Rough figures, taken from calculations and perturbed at random

Compound; Symmetry; Case; Functional; Remark; Result
HfO2; Pca21, no. 29; hydrogen-titanium pair (H(i)–Ti(Hf)); approximate HSE06; -; (2-/0) CTL above the VBM 4.09 eV
alpha-GaN; -; vacancy-carbon pair (Vac(N)–C(Ga)); approximate HSE06; "C_Ga–v_N can rearrange into a lower defect; at or just beyond a band edge in HSE06"; (-/0) CTL above the VBM 3.01 eV
monoclinic ZrO2; P21/c, no. 14; gallium-carbon pair (Ga(Zr)–C(O)); approximate HSE06; -; (2+/3+) CTL above the VBM 3.35 eV
4H-SiC; -; scandium-scandium pair (Sc(Si)–Sc(Si)); approximate HSE06; -; (-/0) CTL above the VBM 0.58 eV